{"compound": "tetragonal Lu₄HN₄(001) slab", "space_group": "I4/m", "method": "ML-RPBE", "adsorption energy of OH by RPBE [eV]": -0.77}